Rough figures, taken from calculations and perturbed at random

approximate HSE06 hybrid DFT predicts that a C-for-O substitution paired with an O-site vacancy (C_{O}–V_{O}) in HfO4Zr in Pc (compositionally ordered alloy) (remark: the host may rearrange around C_O–v_O(+8); C_O–v_O(+8) may not be converged; the host may rearrange around C_O–v_O(+6); C_O–v_O(+6) may not be converged) has a (8+/6+) CTL above the VBM of 2.46 eV.